A fitted model's guesses for known or invented materials (not simulated directly).

compound, space group, functional, estimated least direct gap [eV]
ordered TlI0.5Cl1.5, C2/m, ML-HSE06, 2.52
K6Pu3HgPb3Se13, P-1, ML-r2SCAN+rVV10, 0.34
Be3AlGaN4, C2, ML-r2SCAN, 4.39
Ti2V2O7, Fd-3m, ML-r2SCAN+U, 1.07
Ta9Rh8AuGa2Sn7, I-4m2, ML-HSE06, 1.20
C13H15ClF4N2, Cc, ML-r2SCAN+rVV10, 3.87
Mg2CrO4, Fd-3m, ML-HSE06, 3.45
MgAl2I6, C2/c, ML-HSE06, 3.85
MgSb2Te4, R-3m, ML-r2SCAN+rVV10, 0.73
Mg5P2Te2, P-3m1, ML-HSE06, 2.39
BaLi2SnTe4, I222, ML-r2SCAN+rVV10, 0.74
CsLi2VSe3S, P1, ML-r2SCAN, 1.60